Compound & Symmetry & System & Method & Remark & (-1/0) thermodynamic transition level above the valence band edge [eV] \\
\hline
Ba4RhTaO8 & Amm2 & C on O's site & ML-r²SCAN with HSE06 band edges & further charges may be stable & 1.58 \\